Rough figures, taken from calculations and perturbed at random

| Compound | Symmetry | Case | Theory | Remark | Result |
|---|---|---|---|---|---|
| monoclinic HfO2 | P21/c | F on O's site next to Ti on Hf's site | approximate HSE06 | - | transition level above valence band (0/-1) 4.73 eV |
| alpha-Al2O3 | No. 167 | C replacing Al complexed with Y replacing Al | approximate HSE06 | C_Al–Y_Al(-3) can rearrange into a lower defect; C_Al–Y_Al(-3) is lower with its parts further apart; C_Al–Y_Al(-3) has rearranged away from the named sites | transition level above valence band (-1/-3) 5.92 eV |